Approximate values from a learned model for materials that may not exist (not simulated directly)

We ran ML-r2SCAN meta-GGA on In3ZnIr4 (P4/mmm) and found that its ρ0λ product is 19.4 ×10⁻¹⁶ Ω m².